Estimated by a model fitted to DFT

{"formula": "β-Ga2O3", "case": "Si_Ga–N_i", "xc": "ML-HSE06 hybrid DFT", "remark": "shallow levels aren't counted", "transition level above valence band (+3/+2) [eV]": 0.94}
{"formula": "cubic Y2O3", "sg": "Ia-3, cubic", "case": "La_Y–V_O", "xc": "ML-estimated HSE06 hybrid DFT", "remark": "shallow levels aren't counted", "transition level above valence band (0/-1) [eV]": 5.3}
{"formula": "beta-Si3N4", "sg": "P63/m, hexagonal", "case": "B_Si–Sn_Si", "xc": "estimated HSE06 hybrid DFT", "remark": "shallow levels aren't counted", "transition level above valence band (0/-1) [eV]": 0.9}
{"formula": "2H-WSe2", "sg": "P63/mmc", "case": "Be on W's site next to Cl on Se's site", "xc": "ML-predicted HSE06 hybrid DFT", "remark": "shallow levels aren't counted", "transition level above valence band (-2/-3) [eV]": 1.31}
{"formula": "alpha-quartz GeO2", "sg": "P3121, trigonal", "case": "pair made of Mg incorporated on the Ge sublattice and vanadium in an interstitial position", "xc": "ML-estimated HSE06 hybrid DFT", "remark": "shallow levels aren't counted", "transition level above valence band (+1/0) [eV]": 2.29}
{"formula": "molybdenite (MoS2)", "sg": "P63/mmc, hexagonal", "case": "Ga_Mo–Ti_Mo", "xc": "ML-estimated HSE06 hybrid DFT", "remark": "shallow levels aren't counted", "transition level above valence band (0/-1) [eV]": 0.13}
{"formula": "HfZrO4", "sg": "Pc", "case": "Ba on Zr's site next to Mg on Zr's site, an ordered alloy", "xc": "estimated HSE06 hybrid DFT", "remark": "shallow levels aren't counted", "transition level above valence band (-2/-4) [eV]": 2.22}
{"formula": "alpha-Al2O3", "sg": "R-3c, rhombohedral", "case": "Li_Al–P_Al", "xc": "ML-predicted HSE06 hybrid DFT", "remark": "shallow levels aren't counted", "transition level above valence band (-4/-6) [eV]": 7.94}
{"formula": "anatase TiO2", "case": "complex formed by titanium-site potassium and oxygen-site nitrogen", "xc": "ML-predicted HSE06 hybrid DFT", "remark": "shallow levels aren't counted", "transition level above valence band (-1/-4) [eV]": 2.67}
{"formula": "hexagonal La2O3", "sg": "P-3m1, trigonal", "case": "P_La–Si_La", "xc": "ML-predicted HSE06 hybrid DFT", "remark": "shallow levels aren't counted", "transition level above valence band (-3/-4) [eV]": 5.04}
{"formula": "GaN", "case": "Mg_Ga–V_N", "xc": "ML-estimated HSE06 hybrid DFT", "remark": "shallow levels aren't counted", "transition level above valence band (+2/0) [eV]": 0.77}
{"formula": "alpha-quartz SiO2", "sg": "P3221, trigonal", "case": "Re_Si–S_O", "xc": "surrogate HSE06 hybrid DFT", "remark": "shallow levels aren't counted", "transition level above valence band (+1/0) [eV]": 4.27}
{"formula": "diamond cubic Si", "sg": "Fd-3m", "case": "interstitial Cu next to interstitial Na", "xc": "estimated HSE06 hybrid DFT", "remark": "shallow levels aren't counted", "transition level above valence band (+2/+1) [eV]": 0.63}
{"formula": "fluorite CeO2", "case": "Be_Ce–Nb_Ce", "xc": "ML-estimated HSE06 hybrid DFT", "remark": "shallow levels aren't counted", "transition level above valence band (+3/+2) [eV]": 0.59}
{"formula": "HfSiO4", "sg": "I41/amd", "case": "N on O's site next to interstitial Na", "xc": "ML-HSE06 hybrid DFT", "remark": "shallow levels aren't counted", "transition level above valence band (0/-2) [eV]": 6.63}
{"formula": "bixbyite In2O3", "sg": "Ia-3, cubic", "case": "F_i–O_i", "xc": "ML-estimated HSE06 hybrid DFT", "remark": "shallow levels aren't counted", "transition level above valence band (0/-1) [eV]": 1.52}